Estimates for ideal, clean interfaces

Task: estimate the estimated r²SCAN+rVV10 result for Fm-3m HfC (100) deposited on Cmcm ZrSi2 (021).
Answer: W_sep 2.08 J/m^2

Q: What does estimated r²SCAN+rVV10 give for P-6m2 InSe (0001) deposited on Fm-3m MgO (100)?
A: The W_sep is 0.29 J/m^2.

Q: What does estimated r²SCAN+rVV10 give for Pmmn Ag3Sn (100) deposited on F-43m GaAs (110) (remark: this method failed a lab check: work of separation)?
A: The W_sep is 0.9 J/m^2.

Q: What does estimated r²SCAN+rVV10 give for P6/mmm SrPd5 (11-21) deposited on C2/m MgV2O6 (001) (remark: this method failed a lab check: work of separation)?
A: The W_sep is 1.22 J/m^2.

Task: estimate the estimated r²SCAN+rVV10 result for Fm-3m Co2MnGa(100) on P63/mcm Sc5Ge3(10-10).
Answer: W_sep 3.78 J/m^2

Q: What does estimated r²SCAN+rVV10 give for P63/mmc MnSb (10-10) deposited on I-42d AgInS2 (110) (remark: this method failed a lab check: work of separation)?
A: The W_sep is 1.18 J/m^2.

Q: What does estimated r²SCAN+rVV10 give for I4/mmm In (101) deposited on P63/mmc Tc (0001)?
A: The W_sep is 2.85 J/m^2.

Q: What does estimated r²SCAN+rVV10 give for P63/mmc Tl (0001) deposited on R-3m KSmS2 (0001) (remark: this method failed a lab check: work of separation)?
A: The W_sep is 0.33 J/m^2.

Task: estimate the estimated r²SCAN+rVV10 result for P212121 BaGeO3 (001) deposited on R-3m Cs2O (0001).
Answer: W_sep 0.28 J/m^2

Task: estimate the estimated r²SCAN+rVV10 result for P213 CoSi (100) deposited on P6/mmm YB2 (10-11).
Answer: W_sep 2.86 J/m^2

Q: What does estimated r²SCAN+rVV10 give for Al(001) on Al2O3(11−20) (corundum structure) (remark: this method failed a lab check: a work of adhesion's change between two substrates)?
A: The W_sep is 1.28 J/m^2.

Task: estimate the estimated r²SCAN+rVV10 result for P63/mmc Zr (10-10) deposited on I4/mcm CuAl2 (211).
Answer: W_sep 3.33 J/m^2

Q: What does estimated r²SCAN+rVV10 give for Pnma Sb2S3 (100) deposited on Fd-3m Si (110)?
A: The W_sep is 1.18 J/m^2.

Task: estimate the estimated r²SCAN+rVV10 result for P4/mmm CuAu (101) deposited on Fd-3m Si (100) (remark: this method failed a lab check: work of separation).
Answer: W_sep 2.34 J/m^2

Q: What does estimated r²SCAN+rVV10 give for Pm-3m Ti3AlN (110) deposited on P4/mmm Ba2Nb5O9 (001)?
A: The W_sep is 3.16 J/m^2.

Q: What does estimated r²SCAN+rVV10 give for Cmcm Hf3AlN(001) on P63/mmc MnBi(10-10)?
A: The W_sep is 1.83 J/m^2.